Neural-network predictions for possibly hypothetical materials (not calculations):

We ran ML-r2SCAN on K3SmMo3O10F4 in P21/c and found that its m_e* is 8.2 m₀.